Estimates for ideal, clean interfaces

- TiGe₂(001)/SiO₂(101) (P4₁2₁2): estimated r²SCAN+rVV10 (remark: this method failed a lab check: work of separation) work of separation 2.2 J m⁻²
- Cs(111)/SrCaSn(001): estimated r²SCAN+rVV10 (remark: this method failed a lab check: work of separation) work of separation 0.4 J m⁻²
- I4/mmm HfH2(101) on Fm-3m PtSn2(111): estimated r²SCAN+rVV10 work of separation 1.4 J m⁻²
- Zr₂Ni(110)/YRh₂(111): estimated r²SCAN+rVV10 work of separation 4.6 J m⁻²